crystal; symmetry; method; modulus of rigidity (G) [GPa]
Rb₂BiNpTe₄; P2/m; ML-r2SCAN+rVV10; 17.5
EuTa6S8; P-1; ML-r²SCAN; 62
Pb₃Mn₅V₂O₁₆; P3̄m1; ML-r2SCAN+U; 46.8
Sc₂PuCu₂; I4/mmm; ML-r²SCAN; 34.3